Rough figures, taken from calculations and perturbed at random

## garnet Y3Al5O12, diffusing Cr interstitials carrying total charge +3, unpaired electrons: 3
approximate r2SCAN results
migration barrier (in all three dimensions): 1.8 eV

## silicon, Te_Si bound to a nearest-neighbour Si vacancy in the 0 charge state, unpaired electrons: 2
approximate HSE06 results
remark: If the spin changes on the way, to 0 unpaired electrons, the barrier in r2SCAN could be as low as 1.95 eV; If the spin changes on the way, to 0 unpaired electrons, the barrier in HSE06 could be as low as 1.97 eV
migration barrier (in all three dimensions): 1.95 eV